Estimates from a network trained on simulations for known or invented materials (not simulated directly)

[ML-r2SCAN with hybrid band edges] amorphous Zr0.9Ti0.1O2 on 4H-SiC (remark: a learned potential made the glass; this method failed a lab check): conduction band offset of Zr0.9Ti0.1O2 with respect to 4H-SiC = 0.15 eV
[ML-r2SCAN with hybrid band edges] amorphous Ta0.6Ti0.4O2.3 on InGaAs2 (remark: a learned potential made the glass; this method failed a lab check): conduction band offset of Ta0.6Ti0.4O2.3 with respect to InGaAs2 = 1.77 eV
[ML-r2SCAN with hybrid band edges] a-Si0.6Ge0.4O1.71N0.19 deposited on 1L-WS2 (remark: a learned potential made the glass; this method failed a lab check): conduction band offset of Si0.6Ge0.4O1.71N0.19 with respect to WS2 = 1.53 eV
[ML-r2SCAN with hybrid band edges] a-Bi0.5Sm0.5O0.91N0.39 deposited on 4H-SiC (remark: a learned potential made the glass; this method failed a lab check; 4f levels left out): conduction band offset of Bi0.5Sm0.5O0.91N0.39 with respect to 4H-SiC = -0.75 eV
[ML-r2SCAN with hybrid band edges] amorphous Lu0.7Si0.3O1.65 on monolayer WS2 (remark: a learned potential made the glass; this method failed a lab check): conduction band offset of Lu0.7Si0.3O1.65 with respect to WS2 = 2.65 eV
[ML-r2SCAN with hybrid band edges] a-Hf0.7Al0.3O1.13N0.48 deposited on GaN (remark: a learned potential made the glass; this method failed a lab check): conduction band offset of Hf0.7Al0.3O1.13N0.48 with respect to GaN = 1.31 eV
[ML-r2SCAN with hybrid band edges] amorphous Pr0.9Si0.1O1.55 on 4H-SiC (remark: a learned potential made the glass; this method failed a lab check; 4f levels left out): conduction band offset of Pr0.9Si0.1O1.55 with respect to 4H-SiC = 0.32 eV
[ML-r2SCAN with hybrid band edges] a-Ge0.9Zr0.1Si1.13N0.28 deposited on GaN (remark: a learned potential made the glass; this method failed a lab check): conduction band offset of Ge0.9Zr0.1Si1.13N0.28 with respect to GaN = 0.56 eV
[ML-r2SCAN with hybrid band edges] a-Nb0.7Al0.3O2.2 deposited on 1L-MoS2 (remark: a learned potential made the glass; this method failed a lab check): conduction band offset of Nb0.7Al0.3O2.2 with respect to MoS2 = 0.73 eV
[ML-r2SCAN with hybrid band edges] a-Mg0.7B0.3O1.15 deposited on GaN (remark: a learned potential made the glass; this method failed a lab check): conduction band offset of Mg0.7B0.3O1.15 with respect to GaN = 2.18 eV
[ML-r2SCAN with hybrid band edges] a-Mg0.7Ti0.3O1.3 deposited on GaN (remark: a learned potential made the glass; this method failed a lab check): conduction band offset of Mg0.7Ti0.3O1.3 with respect to GaN = 1.23 eV
[ML-r2SCAN with hybrid band edges] amorphous Sc0.8B0.2O1.5 on monolayer MoS2 (remark: a learned potential made the glass; this method failed a lab check): conduction band offset of Sc0.8B0.2O1.5 with respect to MoS2 = 2.80 eV
[ML-r2SCAN with hybrid band edges] amorphous In0.5Ga0.5O0.91N0.39 on Ge (remark: a learned potential made the glass; this method failed a lab check): conduction band offset of In0.5Ga0.5O0.91N0.39 with respect to Ge = -0.44 eV
[ML-r2SCAN with hybrid band edges] amorphous Ti0.8B0.2O1.63N0.18 on InGaP2 (remark: a learned potential made the glass; this method failed a lab check): conduction band offset of Ti0.8B0.2O1.63N0.18 with respect to InGaP2 = 0.65 eV
[ML-r2SCAN with hybrid band edges] a-Zr0.7Sr0.3O1.7 deposited on GaN (remark: a learned potential made the glass; this method failed a lab check): conduction band offset of Zr0.7Sr0.3O1.7 with respect to GaN = 1.73 eV
[ML-r2SCAN with hybrid band edges] a-YO0.91N0.39 deposited on 1L-WS2 (remark: a learned potential made the glass; this method failed a lab check): conduction band offset of Y1O0.91N0.39 with respect to WS2 = 2.34 eV
[ML-r2SCAN with hybrid band edges] a-Ta0.9Lu0.1O2.4 deposited on Ga2AsP (remark: a learned potential made the glass; this method failed a lab check): conduction band offset of Ta0.9Lu0.1O2.4 with respect to Ga2AsP = 0.82 eV
[ML-r2SCAN with hybrid band edges] a-Tm0.6Sc0.4O1.5 deposited on GaN (remark: a learned potential made the glass; this method failed a lab check; 4f levels left out): conduction band offset of Tm0.6Sc0.4O1.5 with respect to GaN = 1.56 eV
[ML-r2SCAN with hybrid band edges] a-Ba2Lu2O5 deposited on SiGe3 (remark: a learned potential made the glass; this method failed a lab check): conduction band offset of Ba2Lu2O5 with respect to SiGe3 = 1.97 eV
[ML-r2SCAN with hybrid band edges] a-Ti0.7Si0.3O2 deposited on GaN (remark: a learned potential made the glass; this method failed a lab check): conduction band offset of Ti0.7Si0.3O2 with respect to GaN = 1.21 eV
[ML-r2SCAN with hybrid band edges] a-Ho0.7Ti0.3O1.2N0.3 deposited on 1L-MoS2 (remark: a learned potential made the glass; this method failed a lab check; 4f levels left out): conduction band offset of Ho0.7Ti0.3O1.2N0.3 with respect to MoS2 = 2.53 eV
[ML-r2SCAN with hybrid band edges] a-BLaO3 deposited on InP (remark: a learned potential made the glass; this method failed a lab check): conduction band offset of BLaO3 with respect to InP = 3.29 eV
[ML-r2SCAN with hybrid band edges] a-Al2O3 deposited on 1L-WS2 (remark: a learned potential made the glass; this method failed a lab check): conduction band offset of Al2O3 with respect to WS2 = 1.79 eV
[ML-r2SCAN with hybrid band edges] a-Ga0.8Al0.2O1.29N0.14 deposited on 4H-SiC (remark: a learned potential made the glass; this method failed a lab check): conduction band offset of Ga0.8Al0.2O1.29N0.14 with respect to 4H-SiC = -0.84 eV
[ML-r2SCAN with hybrid band edges] a-Ga0.8Nb0.2O1.7 deposited on GaN (remark: a learned potential made the glass; this method failed a lab check): conduction band offset of Ga0.8Nb0.2O1.7 with respect to GaN = 1.00 eV
[ML-r2SCAN with hybrid band edges] a-Sr0.8Hf0.2O1.2 deposited on 1L-WS2 (remark: a learned potential made the glass; this method failed a lab check): conduction band offset of Sr0.8Hf0.2O1.2 with respect to WS2 = 3.07 eV
[ML-r2SCAN with hybrid band edges] a-Al0.7Ta0.3O1.8 deposited on 1L-MoS2 (remark: a learned potential made the glass; this method failed a lab check): conduction band offset of Al0.7Ta0.3O1.8 with respect to MoS2 = 1.86 eV
[ML-r2SCAN with hybrid band edges] amorphous Mg0.7Ga0.3O1.15 on 4H-SiC (remark: a learned potential made the glass; this method failed a lab check): conduction band offset of Mg0.7Ga0.3O1.15 with respect to 4H-SiC = -0.47 eV
[ML-r2SCAN with hybrid band edges] amorphous Al0.6Er0.4O1.29N0.14 on GaN (remark: a learned potential made the glass; this method failed a lab check; 4f levels left out): conduction band offset of Al0.6Er0.4O1.29N0.14 with respect to GaN = 1.88 eV
[ML-r2SCAN with hybrid band edges] a-Al0.9Si0.1O1.33N0.15 deposited on GaN (remark: a learned potential made the glass; this method failed a lab check): conduction band offset of Al0.9Si0.1O1.33N0.15 with respect to GaN = 2.59 eV
[ML-r2SCAN with hybrid band edges] a-La0.8Zr0.2O0.97N0.42 deposited on GaN (remark: a learned potential made the glass; this method failed a lab check): conduction band offset of La0.8Zr0.2O0.97N0.42 with respect to GaN = 0.87 eV
[ML-r2SCAN with hybrid band edges] amorphous Ge0.7Sr0.3O1.7 on 4H-SiC (remark: a learned potential made the glass; this method failed a lab check): conduction band offset of Ge0.7Sr0.3O1.7 with respect to 4H-SiC = 0.09 eV